These calculated values have been blurred a little, so none is exact

C in Fd-3m, nearest-neighbor Si_C–Al_C pair
functional: approximate DFT-HSE06
binding energy (positive if they attract) (Al_C(+1) + Si_C(0) → Al_C–Si_C(+1)): 1.59 eV